{"formula": "a-HfSiO4 with a Ni3Mo metal gate", "xc": "ML-DFT (r2SCAN)", "remark": "a learned potential made the glass", "unrelaxed work of adhesion [J m⁻²]": 1.06}
{"formula": "Ca5Cu2Ge", "sg": "I4/mcm", "xc": "ML-DFT (r2SCAN)", "plasma energy [eV]": 2.34}
{"formula": "a-SiO2 with a crystalline Hf3WN4 metal gate", "xc": "ML-DFT (r2SCAN)", "remark": "a learned potential made the glass; this method failed a lab check", "effective work function [eV]": 4.73}
{"formula": "Al1 Ga1 O2 Sc3", "sg": "P-62m, #189", "case": "pair of Ga_Sc and Sc_Ga antisite defects, charge: 0", "xc": "ML-DFT (r2SCAN)", "formation energy of a pair of neighbouring anti-site defects [eV]": 3.73}